# Machine-learning estimates (not first-principles results)

We ran ML-r2SCAN+U on orthorhombic Ca<sub>2</sub>CoFe<sub>3</sub>O<sub>8</sub> in Pmc2<sub>1</sub> and found that its distance to the next conduction band of its spin is 0.0 eV.

When CoY2F8 in Imm2 is calculated with ML-DFT-r2SCAN, the distance to the next conduction band of its spin is 0.7 eV.

We ran ML-r2SCAN+U on orthorhombic Na<sub>2</sub>NiF<sub>4</sub> in Imma and found that its distance to the next conduction band of its spin is 0.0 eV.

When monoclinic Tl<sub>2</sub>Np<sub>2</sub>ZrSe<sub>6</sub> in C2/m is calculated with ML-DFT-r2SCAN, the distance to the next conduction band of its spin is 0.1 eV.

When Rb2MoBr5I in Fmm2 is calculated with ML-r2SCAN+U+rVV10, the distance to the next conduction band of its spin is 1.3 eV.

When monoclinic KCoF<sub>7</sub> in P2<sub>1</sub>/c is calculated with ML-DFT-r2SCAN, the distance to the next conduction band of its spin is 0.0 eV.

When cubic BeCr<sub>2</sub>S<sub>4</sub> in Fd-3m is calculated with ML-DFT-r2SCAN, the distance to the next conduction band of its spin is 0.1 eV.

When monoclinic Cs<sub>2</sub>KEuF<sub>6</sub> in P2<sub>1</sub>/c is calculated with ML-DFT-r2SCAN, the distance to the next conduction band of its spin is 0.0 eV.

When tetragonal ordered Mg<sub>0.5</sub>Zn<sub>0.5</sub>CrF<sub>5</sub> in I-42d is calculated with ML-r2SCAN+U, the distance to the next conduction band of its spin is 0.0 eV.

We ran ML-r2SCAN+U on BaMn(MoO4)HF in P-1 and found that its distance to the next conduction band of its spin is 0.1 eV.

We ran ML-r2SCAN+U on tetragonal BaFe<sub>2</sub>MoF<sub>10</sub> in I4/mcm and found that its distance to the next conduction band of its spin is 0.0 eV.

When triclinic CuC<sub>10</sub>O<sub>2</sub>H<sub>6</sub>Br<sub>6</sub> in P-1 is calculated with ML-r2SCAN+rVV10, the distance to the next conduction band of its spin is 0.9 eV.